PaKOS2 in P21/m, temperature: 300 K / ML-r2SCAN+rVV10 / kL (no isotope scattering): 1.69 W/(m K)
Sn4Pt2Pd in C2/m, Pd vacancy diffusion, path: the easiest / ML-r2SCAN on a learned potential's paths / migration energy: 1.57 eV
a-SiO2/a-HfO2 (oxide layer: 75% Li + 25% Ti) / ML-r2SCAN (remark: a learned potential made the glass; this method failed a lab check; the HfO2 is largely crystalline) / Vth shift: -0.780 V
MnRe3W10Ti2(11-20) in R-3m / ML-r2SCAN / E_surf: 3.30 J/m2
Fm-3m Al(111) on P42/mnm GeO2(100) / ML-r2SCAN+rVV10 with HSE06 band edges (remark: this method failed a lab check) / n-type barrier height: -0.14 eV
Ag2InBa6Ge in R-3m / ML-r2SCAN+rVV10 / shear modulus G: 8.6 GPa
Al2AsP4 in P3121 / ML-r2SCAN+rVV10 / mean linear CTE at 300 K: 4.4 ppm/°C
ZrPd3 on α-Ga2O3(0001) / ML-r2SCAN with HSE06 band edges (remark: this method failed a lab check) / n-type barrier height: 0.61 eV